| crystal | symmetry | case | functional | remark | result |
|---|---|---|---|---|---|
| Ti5TaC3 | P-3m1 | - | ML-r2SCAN meta-GGA | - | enthalpy of formation -0.7 eV/atom |
| Y7CoGe8S12 | P4/mbm | - | ML-r2SCAN meta-GGA | without LO-TO splitting | highest Γ-point phonon frequency 363 cm⁻¹ |
| Sb(0001) on top of NbC(110) | - | - | ML-r2SCAN+rVV10 | this method failed a lab check | work of separation 1.7 J m⁻² |
| Ga2AsSb(001) with a Ni2Ga3 overlayer | - | - | ML-r2SCAN with HSE06 band edges | this method failed a lab check | n-type Schottky barrier height 0.2 eV |
| LaEuBeTiO6 | Pmm2 | - | ML-r2SCAN+U | - | K0 173 GPa |
| film of hexagonal MoS2(0001) on Co2MnSi(110) | - | - | ML-r2SCAN+rVV10 | this method failed a lab check | work of separation 1.1 J m⁻² |
| TlYCdTe3 | #63 | neutral tellurium vacancy defect (Vac_Te), Te-rich conditions | ML-r2SCAN meta-GGA | - | defect formation enthalpy ΔHf 2.2 eV |
| V4Pd5Cu | #83 | - | ML-r2SCAN meta-GGA | - | K0 167 GPa |
| amorphous Ga17Te4S67Se12 | - | - | an ML model of a learned potential | - | volumetric mass density 3.0 g cm⁻³ |
| amorphous Ni62Si25B13 oxide | - | - | ML-r2SCAN+rVV10 | a learned potential made the glass | Young's modulus of elasticity 82 GPa |
| amorphous In58Sb16Te26 | - | - | ML-r2SCAN with HSE06's shift | a learned potential made the glass; this method failed a lab check | estimated optical band gap Eg from the Tauc plot 0.3 eV |
| Gd2Mg3SnPtO10 | R-3m | - | ML-r2SCAN+U | - | K0 163 GPa |
| glassy (Bi2O3)0.379(ZrO2)0.571(Nb2O5)0.05 | - | - | ML-r2SCAN meta-GGA | a learned potential made the glass | low-frequency dielectric constant 26 |
| Sn4AgSe2S | #10 | - | ML-r2SCAN meta-GGA | - | enthalpy of formation -0.2 eV/atom |
| Ti8Pd3PtO24 | #2 | - | ML-r2SCAN meta-GGA | - | hole effective mass mh* 4 m0 |
| Y7Bi7MoO24 | #160 | - | ML-QSGW | - | estimated energy band gap 4.8 eV |
| amorphous Al2O3–crystalline Pd interface | - | - | ML-r2SCAN meta-GGA | a learned potential made the glass | work of separation W_sep without relaxation 1.0 J m⁻² |
| BaNi3Sb2(1 1 -3) slab | #12 | - | ML-r2SCAN meta-GGA | - | surface energy per unit area 0.7 J m⁻² |
| ZnBi2(1 0 0) slab | #205 | - | ML-r2SCAN meta-GGA | - | E_ads of CO (r2SCAN) -0.3 eV |
| glassy (La2O3)0.63(B2O3)0.37 | - | - | ML-r2SCAN+rVV10 | a learned potential made the glass | volumetric mass density 5.4 g cm⁻³ |
| amorphous SiO2/HfO2 gate stack with 75% Ag–25% P oxide dipole layer | - | - | ML-r2SCAN meta-GGA | a learned potential made the glass; this method failed a lab check; the HfO2 is largely crystalline | ΔVT -0.90 V |
| P63/mmc Mg(0001) on Fm-3m LiI(100) | - | - | ML-r2SCAN+rVV10 with HSE06 band edges | this method failed a lab check | n-type Schottky barrier height 2.4 eV |
| interface of In0.25Ga0.75As0.4375P0.5625 with GaAs grown on Al0.5625Ga0.4375P(001) | - | - | ML-HSE06 + spin-orbit coupling | this method failed a lab check | CBM of the second layer relative to the first layer 0.0 eV |
| Y2GaS2NO7 | #2 | - | ML-r2SCAN meta-GGA | - | CBM effective mass 2.1 m0 |